Surrogate-model predictions

P4/mbm Hf3Si2(110) on R-3m B6As(10-11) by ML-predicted r2SCAN+rVV10 (remark: this method failed a lab check: work of separation) => ideal work of separation 3.55 J/m²
tetragonal TaO$_{2}$(110)/tetragonal BaAl$_{2}$Te$_{4}$(100) interface by ML-predicted r2SCAN+rVV10 (remark: this method failed a lab check: work of separation) => ideal work of separation 0.85 J/m²
CsCl-type YbPd(111)/hexagonal YCu$_{5}$(11$\bar{2}$1) interface by ML-predicted r2SCAN+rVV10 => ideal work of separation 2.77 J/m²
trigonal La$_{2}$O$_{3}$(0001)/CaFe2O4-type SrY$_{2}$O$_{4}$(100) interface by ML-predicted r2SCAN+rVV10 => ideal work of separation 1.07 J/m²
rhombohedral RbTmS$_{2}$(0001)/monoclinic Zn$_{3}$Mo$_{2}$O$_{9}$(001) interface by ML-predicted r2SCAN+rVV10 => ideal work of separation 0.5 J/m²
orthorhombic MoO$_{3}$(100)/monoclinic ZrSe$_{3}$(001) interface by ML-predicted r2SCAN+rVV10 => ideal work of separation 0.25 J/m²
Fm-3m MgO(100) on Cmce P(010) by ML-predicted r2SCAN+rVV10 => ideal work of separation 0.4 J/m²
hexagonal Ti$_{3}$Se$_{4}$(10$\bar{1}$0)/cubic AuZn(100) interface by ML-predicted r2SCAN+rVV10 => ideal work of separation 1.36 J/m²
monoclinic Ni$_{3}$Sn$_{4}$(100)/hexagonal HfB$_{2}$(10$\bar{1}$1) interface by ML-predicted r2SCAN+rVV10 => ideal work of separation 3.19 J/m²
I-42m NiSi3P4(102) on P21/c Sr2B2O5(101) by ML-predicted r2SCAN+rVV10 => ideal work of separation 0.52 J/m²
rhombohedral Ni$_{3}$C(11$\bar{2}$3)/trigonal Rb$_{2}$PtC$_{2}$(10$\bar{1}$0) interface by ML-predicted r2SCAN+rVV10 (remark: this method failed a lab check: work of separation) => ideal work of separation 0.71 J/m²
tetragonal Pd$_{4}$S(100)/hexagonal Zr$_{5}$Ge$_{3}$(10$\bar{1}$0) interface by ML-predicted r2SCAN+rVV10 => ideal work of separation 4.47 J/m²
CsCl-type TmTl(111)/cubic K$_{2}$O(110) interface by ML-predicted r2SCAN+rVV10 (remark: this method failed a lab check: work of separation) => ideal work of separation 1.49 J/m²
hexagonal CdSe(11$\bar{2}$0)/orthorhombic KAuO$_{2}$(011) interface by ML-predicted r2SCAN+rVV10 => ideal work of separation 0.36 J/m²
rhombohedral As(0001)/B2 TiTc(111) interface by ML-predicted r2SCAN+rVV10 => ideal work of separation 2.84 J/m²
P-31m Ta2N(10-10) on Pnma SrCaSn(100) by ML-predicted r2SCAN+rVV10 (remark: this method failed a lab check: work of separation) => ideal work of separation 1.84 J/m²
Pm-3m Sc3InN(110) on Fm-3m HgPo(110) by ML-predicted r2SCAN+rVV10 => ideal work of separation 2.63 J/m²
half-Heusler YPtSb(110)/orthorhombic Ca$_{3}$SiO(001) interface by ML-predicted r2SCAN+rVV10 => ideal work of separation 1.54 J/m²
antiperovskite Ti$_{3}$AlN(110)/hexagonal Cd(0001) interface by ML-predicted r2SCAN+rVV10 => ideal work of separation 2.61 J/m²
hexagonal ZnO(10$\bar{1}$0)/cubic BaTe(100) interface by ML-predicted r2SCAN+rVV10 => ideal work of separation 1.34 J/m²
scheelite-type CaZnF$_{4}$(001)/triclinic HfZrO$_{4}$(001) [baddeleyite (001)] interface by ML-predicted r2SCAN+rVV10 => ideal work of separation 2.21 J/m²
I4/mmm In(110) on R3m Ga3PO7(11-20) by ML-predicted r2SCAN+rVV10 (remark: this method failed a lab check: work of separation) => ideal work of separation 1.56 J/m²
tetragonal Zr$_{3}$Si(100)/orthorhombic MoP$_{2}$(021) interface by ML-predicted r2SCAN+rVV10 => ideal work of separation 3.35 J/m²
hexagonal Zr$_{5}$Al$_{3}$C(10$\bar{1}$0)/perovskite NdScO$_{3}$(100) interface by ML-predicted r2SCAN+rVV10 (remark: this method failed a lab check: work of separation) => ideal work of separation 2.08 J/m²
tetragonal HfH$_{2}$(112)/tetragonal ZnF$_{2}$(100) interface by ML-predicted r2SCAN+rVV10 (remark: this method failed a lab check: work of separation) => ideal work of separation 1.86 J/m²
B2 YAg(111)/fcc Pb(100) interface by ML-predicted r2SCAN+rVV10 => ideal work of separation 1.78 J/m²
P-3m1 TiSe2(0001) on R-3m Ba2NF(0001) by ML-predicted r2SCAN+rVV10 (remark: this method failed a lab check: work of separation) => ideal work of separation 0.55 J/m²
orthorhombic PdSi(011)/WC-type MoP(10$\bar{1}$1) interface by ML-predicted r2SCAN+rVV10 => ideal work of separation 2.8 J/m²
hexagonal Sr(0001)/fcc Pt(111) interface by ML-predicted r2SCAN+rVV10 => ideal work of separation 3.3 J/m²
zinc-blende ZnTe(111)B/trigonal Ge$_{2}$Sb$_{2}$Te$_{5}$(0001) interface by ML-predicted r2SCAN+rVV10 => ideal work of separation 0.36 J/m²
Pm-3m NbO(100) on C2/m Y2Si2O7(110) by ML-predicted r2SCAN+rVV10 (remark: this method failed a lab check: work of separation) => ideal work of separation 1.51 J/m²
fcc Cu(111)/cubic Cs$_{2}$PbCl$_{6}$(111) interface by ML-predicted r2SCAN+rVV10 (remark: this method failed a lab check: work of separation) => ideal work of separation 1.34 J/m²